crystal, method, remark, barrier height ΦBn [eV]
monolayer SnS2 on Bi(01-12), ML-r²SCAN+rVV10 with HSE06 band edges, this method failed a lab check, 0.2
Sb2Te3 monolayer/Zn(0001), ML-r²SCAN+rVV10 with HSE06 band edges, this method failed a lab check, -0.2
arsenene monolayer/ZrTe2, ML-r²SCAN+rVV10 with HSE06 band edges, this method failed a lab check, 1.4
ZrNCl monolayer/Sb(0001), ML-r²SCAN+rVV10 with HSE06 band edges, this method failed a lab check, 0.2
PbI2 monolayer/ZrSiSe, ML-r²SCAN+rVV10 with HSE06 band edges, this method failed a lab check, 0.7
h-BN monolayer/Ru(0001), ML-r²SCAN+rVV10 with HSE06 band edges, this method failed a lab check, 2.9
MoS2 monolayer/Cd(0001), ML-r²SCAN+rVV10 with HSE06 band edges, this method failed a lab check, 0.2
SnSe monolayer/Pd(110), ML-r²SCAN+rVV10 with HSE06 band edges, this method failed a lab check, 0.7